These notes report only estimates from a machine-learned model of what the named methods would give, not calculations or measurements. Some random noise has been added.

This section concerns the 1NN complex of an added niobium atom on top of the layer with one zinc atom adsorbed on the sheet in monolayer WSe2 (remark: all defects neutral), whose defect-defect binding energy in ML-estimated HSE06 is 0.72 eV.
According to ML-estimated r2SCAN, the solute segregation energy (energy with the dopant at its preferred interface site less that with it in the semiconductor) for RhGe on Si(001) with arsenic on the Si sublattice at the interface (remark: an idealized interface) equals -1.11 eV.
Density functional theory with ML-estimated r2SCAN puts the interface segregation energy (referenced to the dopant inside the semiconductor, negative if the best interface site attracts it) for the sulfur interstitial in the interfacial region of WGe2/Si(111) (remark: an idealized interface) at -2.8 eV.
The ML-estimated HSE06 binding energy (neutral pair from neutral constituents, positive means attraction) for a complex of a substitutional Be impurity and a substitutional Mg impurity in diamond cubic silicon is 1.54 eV.
The predicted complex binding energy (neutral pair from neutral constituents, energy released on pairing) for V_O-Nb_Cu in cuprite dicopper oxide, using ML-estimated HSE06, is 0.5 eV.
For substitutional aluminum on the Si site at the Si0.7Ge0.3O2/Si(001) interface (remark: an idealized interface; a learned potential made the glass), the segregation energy (dopant energy at the best interface site minus that inside the semiconductor) expected from ML-estimated r2SCAN is about -2.5 eV.
If ML-estimated r2SCAN+rVV10 is used for the interface between Ag(001) and CuAl2-structured Ta2B(101) containing 9.2 atoms/nm² of carbon (remark: this method has passed no lab check, and failed one on pairs that react), the resulting work of adhesion (energy per area to part the interface into relaxed surfaces, leaving the impurity where the energy is lower) is about 1.8 J/m^2.
Note that the ML-estimated HSE06 binding energy Eb (neutral defects, isolated defects minus complex) for the vacancy–cobalt complex (V_Y–Co_Y) in cubic yttria (Ia-3, #206) is 0.8 eV.
Modelling the Na–W complex (Naᵢ–Wᵢ) in rutile tin dioxide with ML-estimated HSE06, one finds that the binding energy Eb (energy released on pairing) for neutral pair from neutral constituents is -0.1 eV.
In the ML-estimated HSE06 description of the O-O pair (OAs–OAs) in zinc-blende BAs, the pair binding energy (neutral pair from neutral constituents, positive = bound) is 1.20 eV.
What does ML-estimated HSE06 give for the binding energy (positive if they attract) (between neutral defects) of the (N_{Si}–Br_{Ge}) defect complex in zinc-blende Si0.5Ge0.5 (F-43m, #216, alloy with ordered site occupancy)? 2.47 eV.
The ML-estimated HSE06 functional places the binding energy (neutral defects, energy released on pairing) for the Fe_i–Ti_Si center in β-N4Si3 at 1.1 eV.
